Values estimated by a neural network for known or invented materials:

ML-r2SCAN predicts that Ba3SiZn2 (P4/mmm) has a bare plasma frequency ωpl of 3.42 eV. ML-r2SCAN predicts that BaLa2Al5 (P63/mmc) has a bare plasma frequency ωpl of 2.51 eV. ML-r2SCAN predicts that Al16Mg13 (I-43m) has a bare plasma frequency ωpl of 4.62 eV. ML-r2SCAN predicts that V4NaCl8 (F-43m) has a bare plasma frequency ωpl of 0.44 eV. ML-r2SCAN gives Al2CuBa (R3m) a bare plasma frequency ωpl of 4.24 eV. ML-r2SCAN predicts that InNiZnZr (F-43m) has a bare plasma frequency ωpl of 4.86 eV. ML-r2SCAN predicts that Ta2TiSi (Immm) has a bare plasma frequency ωpl of 3.91 eV. ML-r²SCAN, from the Fermi surface predicts that Sn2Nb4CN (P-3m1) has a mean plasma energy ħω_p of 5.25 eV. ML-r2SCAN predicts that YTaGaGeRu (R-3m) has a bare plasma frequency ωpl of 3.18 eV. ML-r2SCAN gives AlCrTa (Amm2) a bare plasma frequency ωpl of 1.50 eV. ML-r2SCAN predicts that In2Ir7La3 (R-3m) has a bare plasma frequency ωpl of 2.13 eV. ML-r2SCAN predicts that Au4Pt2Sn3Dy4Sr2 (P4/mmm) has a bare plasma frequency ωpl of 3.31 eV. ML-r²SCAN+rVV10, from the Fermi surface gives LaTe3 (Cmcm) a mean plasma energy ħω_p of 5.79 eV. ML-r²SCAN+rVV10 predicts that Pt2Cu3 (R-3m) has a bare plasma frequency ωpl of 6.94 eV. ML-r²SCAN+rVV10 gives RuLa5As2 (Pbam) a bare plasma frequency ωpl of 1.87 eV. ML-r2SCAN gives BaEr10Hf8N16 (C2/m) a bare plasma frequency ωpl of 3.12 eV. ML-r2SCAN gives HfTaSn (P4/nmm) a bare plasma frequency ωpl of 3.93 eV. ML-r2SCAN predicts that Au15Bi5Cd4K12 (Imma) has a bare plasma frequency ωpl of 1.87 eV. ML-r2SCAN gives IrTa2Ti (P42/mmc) a bare plasma frequency ωpl of 3.83 eV. ML-r2SCAN predicts that Cr3WV4 (Pmmm) has a bare plasma frequency ωpl of 5.56 eV. ML-r2SCAN predicts that ordered Sr0.5Ca0.5Au (Amm2) has a bare plasma frequency ωpl of 4.49 eV. ML-r2SCAN gives In5Ir2Sc4 (P2/m) a bare plasma frequency ωpl of 4.01 eV. ML-r2SCAN gives Zr4YC10 (Fmmm) a bare plasma frequency ωpl of 5.36 eV. ML-r²SCAN+rVV10 predicts that Hf7TaAs7S9 (I4122) has a bare plasma frequency ωpl of 3.11 eV. ML-r2SCAN gives BaNi2Pt3 (P-3m1) a bare plasma frequency ωpl of 3.19 eV. ML-r2SCAN predicts that CaMn6AlGe5 (P-3m1) has a bare plasma frequency ωpl of 2.30 eV. ML-r²SCAN, from the Fermi surface gives Nb8MoC9 (P-31m) a mean plasma energy ħω_p of 4.64 eV. ML-r2SCAN predicts that NiSiP4 (P21/c) has a bare plasma frequency ωpl of 1.53 eV. ML-r2SCAN predicts that Pd3MnGe2 (P-62m) has a ħω_p (r²SCAN) of 3.60 eV. ML-r2SCAN gives AlZnMg (P-6m2) a bare plasma frequency ωpl of 7.84 eV. ML-r2SCAN gives AgIr5Y6 (Immm) a bare plasma frequency ωpl of 4.12 eV. ML-r²SCAN+U gives PtFe2Ba3O9 (P-3m1) a bare plasma frequency ωpl of 1.27 eV.